Crystal & Symmetry & Functional & Shear modulus G [GPa] \\
\hline
BAs$_{3}$N & P-3, No. 147 & ML-DFT (r2SCAN) & 24.5 \\
K$_{3}$Cs(SeS)(CO$_{3}$) & P3m1, No. 156 & ML-DFT (r2SCAN) & 7.8 \\
Hf3TaSb2N2 & P3m1 & ML-DFT (r2SCAN) & 67 \\
Be$_{4}$Sb$_{2}$S$_{3}$ & P-4m2, No. 115 & ML-DFT (r2SCAN) & 47.7 \\